crystal, space group, case, method, remark, result
SrZn2(SbO4)2, P21/c, "Sb on Zn's site, in the growth that favours it most", ML-r2SCAN with HSE06 band edges, further charges may be stable, defect formation energy E^f for a mid-gap Fermi level 0.1 eV
SrCaS₂, No. 141, "Y(Ca), optimal growth conditions for forming the defect", ML-r2SCAN with HSE06 band edges, further charges may be stable, defect formation energy E^f for a mid-gap Fermi level -1.3 eV
t-ZrO₂, -, "Hf(Zr), optimal growth conditions for forming the defect", ML-r2SCAN with HSE06 band edges, further charges may be stable, defect formation energy E^f for a mid-gap Fermi level 0.0 eV
AgMg₂AlTe₄, No. 121, "Al(Mg), optimal growth conditions for forming the defect", ML-r2SCAN with HSE06 band edges, further charges may be stable, defect formation energy E^f for a mid-gap Fermi level 0.5 eV
SrMg₃(CO₃)₄, No. 155, "Co(Mg), optimal growth conditions for forming the defect", ML-r2SCAN with HSE06 band edges, further charges may be stable, defect formation energy E^f for a mid-gap Fermi level 0.2 eV
Mg₂SiS₄, No. 62, "S(Si), optimal growth conditions for forming the defect", ML-r2SCAN with HSE06 band edges, further charges may be stable, defect formation energy E^f for a mid-gap Fermi level 2.3 eV
BaLi₂TeSe, No. 62, Hᵢ, "an ML model of the study of a defect (r2SCAN, against HSE06's band edges)", further charges may be stable, mid-gap defect formation energy in the most favourable chemical-potential limit 1.8 eV
La₃BO₃N₂, No. 62, "Nᵢ, optimal growth conditions for forming the defect", ML-r2SCAN with HSE06 band edges, further charges may be stable, defect formation energy E^f for a mid-gap Fermi level 2.8 eV
P₃Te₃F₃, No. 148, Ag(Te), "an ML model of the study of a defect (r2SCAN+rVV10, against HSE06's band edges)", further charges may be stable, mid-gap defect formation energy in the most favourable chemical-potential limit 1.6 eV
Cu3In2GaSe6, C2, "Mg on Cu's site, in the growth that favours it most", ML-r2SCAN with HSE06 band edges, further charges may be stable, defect formation energy E^f for a mid-gap Fermi level 0.1 eV
CuZn₂GaSe₄, No. 121, "Cr(Ga), optimal growth conditions for forming the defect", ML-r2SCAN with HSE06 band edges, further charges may be stable, defect formation energy E^f for a mid-gap Fermi level 1.0 eV
BS, No. 166, "Te(S), optimal growth conditions for forming the defect", ML-r2SCAN+rVV10 with HSE06 band edges, further charges may be stable, defect formation energy E^f for a mid-gap Fermi level 0.7 eV